Estimates, from a fitted model

# ML-estimated forbidden gap [eV]; ML-estimated volume modulus [GPa]; ML-estimated volume per atom [Å^3]; ML-estimated Debye temperature Θ_D [K]
K2Rb2Br6: 3.01, 11.6, 39, 124
Ba2Cu(BrO)2: 2.02, 45.2, 22, 219
Tl3AlCl5SeNO: 3.09, 17.9, 27, 134
Cu2MnSnTe4: 0.87, 46.2, 29, 193
BaCuSCl: 3.12, 47.7, 23, 257
Cu1.85Zn0.198Mn0.462Cd0.44SnS4.1 [I-4]: 1.52, 68, 21, 270
MgGe0.75Si0.25As2: 1.56, 65, 24, 301
Ba4Sb6O13: 3.07, 32.5, 19.5, 228
KGdMgTe3: 2.37, 23.8, 34, 169
Ni2B2O5: 4.06, 161, 8.8, 674
Sr3.56Y0.37Ge0.63As1.44Se8: 1.78, 38.3, 27, 215
MnRb2S6Tb2: 1.95, 42.0, 26, 227
EuZnGeSe4: 2.15, 38.3, 26, 207
Ga0.85In0.15N: 2.77, 181, 12.0, 570
K4Ti3S9: 1.41, 28.0, 25, 252
Ba3SnBi2Se8: 0.87, 39.1, 31, 187